Surrogate-model predictions

| Compound | Space group | Case | Method | Result |
|---|---|---|---|---|
| GaN | - | Cl<sub>i</sub>-Li<sub>i</sub> | ML-predicted hybrid DFT (HSE06) | pairing energy (neutral defects, positive = bound) 1.55 eV |
| α-Al<sub>2</sub>O<sub>3</sub> | - | W<sub>Al</sub>-Cl<sub>i</sub> | surrogate hybrid DFT (HSE06) | pairing energy (Fermi energy at the valence band edge, positive = bound) -1.54 eV |
| 4H-SiC | - | B<sub>Si</sub>-N<sub>i</sub> | ML-predicted hybrid DFT (HSE06) | pairing energy (Fermi energy at mid-gap, positive = bound) 1.66 eV |
| baddeleyite-type HfO<sub>2</sub> | - | Mn<sub>Hf</sub>-Te<sub>O</sub> | ML-hybrid DFT (HSE06) | pairing energy ((Mn<sub>Hf</sub>–Te<sub>O</sub>)<sup>4+</sup> formed from Mn<sub>Hf</sub><sup>0</sup> + Te<sub>O</sub><sup>4+</sup>, positive = bound) 2.11 eV |
| GaAs | - | Be<sub>Ga</sub>-Te<sub>As</sub> | ML-hybrid DFT (HSE06) | pairing energy ((Be<sub>Ga</sub>–Te<sub>As</sub>)<sup>0</sup> formed from Be<sub>Ga</sub><sup>-</sup> + Te<sub>As</sub><sup>+</sup>, positive = bound) 0.48 eV |
| Si | - | Se<sub>Si</sub>-Be<sub>i</sub> | estimated hybrid DFT (HSE06) | pairing energy (Fermi energy at the valence band edge, positive = bound) -0.28 eV |
| AlN | - | Hf<sub>Al</sub>-C<sub>i</sub> | ML-predicted hybrid DFT (HSE06) | pairing energy (neutral defects, positive = bound) 2.93 eV |
| monoclinic ZrO2 | P21/c | Si on Zr's site next to interstitial C | ML-hybrid DFT (HSE06) | pairing energy ((Si<sub>Zr</sub>–C<sub>i</sub>)<sup>4+</sup> formed from Si<sub>Zr</sub><sup>0</sup> + C<sub>i</sub><sup>4+</sup>, positive = bound) 1.98 eV |